Estimates, from a fitted model

compound | ML-estimated thermal conductivity [W/(m K)]
RbHg2Br5 = 0.321
Sc5Cl3 = 4.40
rhombohedral Sr0.96Mg0.04CO3 [R-3c] = 1.33
Si3N3.46O0.22F0.25 = 19.9
ZrHg5 = 14.1
Na3Rh7O12 = 8.3
PrV3Sb5 = 3.15
Nd3Al5O12 = 8.3
Rb4PbCl6 = 0.473
KCaF3 = 4.44
BaNd2O4 = 1.71
CaLi4SeO6 = 2.17
NaSmTe2 = 1.60
Y3Co5O12 = 7.7
EuMnGe = 2.94
EuV2Ag2S7 = 0.74